Estimates, from a fitted model

Columns: ML-estimated electronic dielectric constant; ML-estimated highest phonon frequency [wavenumbers]; ML-estimated thermal conductivity [W/(cm K)]; ML-estimated band gap E_g [eV]
SeO: 4.5 676 0.0374 3.1
Sr2HfF8: 2.2 565 0.0165 9.0
RbFe(SO4)2: 2.9 1256 0.0320 2.6
Sr3SnSe5: 5.7 238 0.0075 2.0
SbP: 24 307 0.092 0.8
CsBr0.8Pt0.2 (space group Pm-3m, #221): 3.1 112 0.0053 3.1
Sr2Mg2Fe12O22 (space group R-3m, #166): 4.9 737 0.050 1.9
Cd0.42Mn0.58Se: 6.2 214 0.0222 2.5
MnNiMo3O8: 5.7 796 0.0475 1.4
Hf2AgSbSe4S2: 10 298 0.0084 1.1
CaPrGaO4: 3.9 675 0.0320 4.8
Fe2PO4: 3.3 1045 0.0285 3.0
Nd2Ge2O7: 3.7 843 0.0221 4.9
Y(BSe2)3 (space group C2, #5): 6.4 831 0.0219 2.0
Ca3Sn2Se5: 9 203 0.0103 1.4
Mg3Eu6AgH19: 5.7 1403 0.0402 1.8